The following values are all machine-learning estimates of the named functional's results, rather than calculations or measurements. Some random noise has been added.

For reference, the ML-estimated HSE06 association energy (energy released on pairing, with all species neutral) for the 1NN complex of a single Zn interstitial with substitutional N on the O site in rutile SnO2 is 2.8 eV.
We report the ML-estimated r2SCAN interfacial segregation energy for an interstitial Pt atom in the interfacial region of Ti3Cu4/Si(110) (remark: an idealized interface) as -2.5 eV.
The short answer is that the ML-estimated r2SCAN interfacial segregation energy for the Mo/Ge(001) interface with one P atom in place of a host Ge atom (remark: an idealized interface) is -1.81 eV.
The ML-estimated r2SCAN+rVV10 prediction for the relaxed work of separation of the Ir(111)/antifluorite-type Na2O(111) stack with 7.7 atoms/nm² of F between the layers (remark: this method failed a lab check: a work of adhesion's change between two substrates) is about 0.8 J/m2.
We consider the Au(111)/rock salt-type HfN(110) boundary decorated with Cl impurities at 7.6e14 cm⁻² (remark: this method has passed no lab check, and failed one on pairs that react), for which the ML-estimated r2SCAN+rVV10 work of adhesion (energy per area to part the interface into relaxed surfaces, leaving the impurity where the energy is lower) is 0.5 J/m².
For a pair of adjacent defects in 4H-SiC comprising an extra Ag atom between lattice sites and the Ti_Si substitutional defect, the pairing energy (isolated neutral defects minus neutral pair, positive if bound) at the ML-estimated HSE06 level of theory is 1.9 eV.
The ML-estimated r2SCAN relaxed work of separation (cost per unit area of detaching the film, with the impurity on the more favourable face) for an interface holding 7.3e14 Cr atoms per square centimetre between Rh(111) and FeSi-type CoSi(001) (remark: not checked against measurements) is 4.0 J/m2.
Here the interfacial work of separation (both surfaces relaxed, impurity retained by the one that binds it more strongly) for litharge-type SnO(001) coated with Na(110), with a sheet density of 1.0e15 Cl atoms per cm² at the boundary (remark: this method failed a lab check: a work of adhesion's change between two substrates) is given by ML-estimated r2SCAN+rVV10 as 0.2 J/m2.
Note on the nearest-neighbour pair of substitutional Ca on the Mg site and an extra F atom between lattice sites in MgO (Fm-3m): neutral-state binding energy with ML-estimated HSE06 is 1.42 eV.
The ML-estimated r2SCAN+rVV10 prediction for the film-substrate work of separation (including relaxation, with the impurity remaining on the surface where it is more stable) of rock salt-type LiCl(110) covered first with Al at 12.8 atoms per nm² and then with TiAl(101) (remark: this method failed a lab check: a work of adhesion's change between two substrates) is 0.2 J/m2.
We consider Tl(0001) deposited over 8.9e14 C atoms per square centimetre on B-ended W2B(001) (CuAl2 structure) (remark: not checked against measurements), for which the ML-estimated r2SCAN relaxed adhesion energy (work per area to split the interface, minimized over which surface keeps the impurity) is 0.6 J/m².
For Ni at an interstitial site located at the Ge(001)/NbPtSi (relaxed from COD 1522281) boundary (remark: an idealized interface), the segregation energy (dopant energy at the best interface site minus that inside the semiconductor) expected from ML-estimated r2SCAN is -2.0 eV.
Question: For the Mo interstitial added to a vacancy with two S on neighbouring lattice sites in germanium (remark: all defects neutral), what is the interstitial trapping energy in ML-estimated HSE06? Answer: 2.46 eV.
Density functional theory with ML-estimated HSE06 puts the binding energy (drop in energy from two distant neutral defects to one neutral pair) for a pair of adjacent defects in zinc-blende ZnS comprising interstitial Mo and substitutional Te on the S site at 0.1 eV.
In the ML-estimated HSE06 description of a pair of adjacent defects in InGaAs2 comprising F at a site normally held by As and substitutional C on the As site, the defect binding energy (pair and separate parts all uncharged, positive means bound) is 0.9 eV.
What does ML-estimated HSE06 give for the binding energy of the nearest-neighbour pair of B at a site normally held by Si and substitutional Re on the Ge site in SiGe, ordered as zinc blende (the real alloy is random) (remark: all defects neutral)? about 0.30 eV.
When the Pd(001)/rutile-type SnO2(110) boundary decorated with 9.3 atoms of Ti per square nanometre (remark: this method failed a lab check: a work of adhesion's change between two substrates) is treated with ML-estimated r2SCAN+rVV10, the interfacial work of separation (both surfaces relaxed, impurity retained by the one that binds it more strongly) is 3.1 J/m².
